Al0.44K0.31Si0.25O1.32 glass by ML-r2SCAN+rVV10 (remark: a learned potential made the glass) -> formation energy -2.96 eV atom⁻¹
hexagonal carbon(0001) contact on titanium dioxide (101) [I41/amd] by ML-r2SCAN+rVV10 with HSE06 band edges (remark: this method failed a lab check) -> ΦBn 0.26 eV
Cs2NbNiS4 in Fddd by ML-r2SCAN+rVV10 -> effective mass of electrons 14.9 m_e
B0.34Si0.33Ti0.33O1.83 glass by ML-r2SCAN with HSE06's shift (remark: a learned potential made the glass; this method failed a lab check) -> estimated optical band gap (Tauc) 4.66 eV